Output of a DFT surrogate for materials that may not exist.

With ML-r²SCAN+rVV10, we obtain for a cubic HfO2(111)/CuAlTe2(001) junction (remark: this method failed a lab check) a work of separation of 0.37 J/m².
Calculations on I-43d Cu15Si4(110) on I41/a SrWO4(101) with ML-r²SCAN+rVV10 (remark: this method failed a lab check) yield a work of separation of 0.79 J/m².
With ML-r²SCAN+rVV10, we obtain for an Ag3Sn(100)/hexagonal MoS2(0001) junction (remark: this method failed a lab check) a work of separation of 0.47 J/m².
Calculations on Pnma BaCeO3(010) on Fm-3m TaN(100) with ML-r²SCAN+rVV10 (remark: this method failed a lab check) yield a work of separation of 1.78 J/m².